Approximate values from a learned model:

ML-r2SCAN+rVV10 predicts that amorphous Sn62Pb31Co7 oxide (remark: a learned potential made the glass) has a density of 6.99 g/cm³.
ML-r²SCAN predicts that amorphous Ni51Ta30Zr12P7 (remark: a learned potential made the glass) has a density of 11.34 g/cm³.
ML-r²SCAN predicts that non-crystalline B$_{17}$Fe$_{71}$Ni$_{3}$Zr$_{9}$ (remark: a learned potential made the glass) has a density of 7.33 g/cm³.
ML-r2SCAN+rVV10 gives Ga$_{25}$Ge$_{10}$S$_{43}$Te$_{22}$ glass (remark: a learned potential made the glass) a density of 4.08 g/cm³.
ML-r2SCAN+rVV10 predicts that Zn$_{0.49}$Sn$_{0.3}$Zr$_{0.18}$In$_{0.03}$O$_{1.495}$ glass (remark: a learned potential made the glass) has a density of 6.01 g/cm³.
ML-r2SCAN+rVV10 gives amorphous Sb84Ti10Sn6 oxide (remark: a learned potential made the glass) a density of 5.60 g/cm³.
ML-r2SCAN+rVV10 predicts that Si$_{0.68}$Mg$_{0.21}$Ta$_{0.11}$O$_{x}$N$_{y}$ glass (N/(N+O) = 0.38) (remark: a learned potential made the glass) has a density of 3.64 g/cm³.
ML-r2SCAN+rVV10 gives Si$_{0.47}$Ge$_{0.23}$Al$_{0.17}$B$_{0.13}$O$_{1.85}$ glass (remark: a learned potential made the glass) a density of 2.62 g/cm³.
ML-r2SCAN+rVV10 predicts that Ge$_{32}$S$_{18}$Se$_{50}$ glass (remark: a learned potential made the glass) has a density of 3.75 g/cm³.
ML-r2SCAN+rVV10 predicts that Sn$_{0.46}$Si$_{0.29}$W$_{0.19}$Hf$_{0.06}$O$_{2.19}$ glass (remark: a learned potential made the glass) has a density of 5.31 g/cm³.
ML-r2SCAN+rVV10 gives amorphous Sb18Si10Te67Se5 (remark: a learned potential made the glass) a density of 5.36 g/cm³.
ML-r2SCAN+rVV10 gives Hf$_{0.57}$Lu$_{0.43}$O$_{x}$N$_{y}$ glass (N/(N+O) = 0.44) (remark: a learned potential made the glass) a density of 9.84 g/cm³.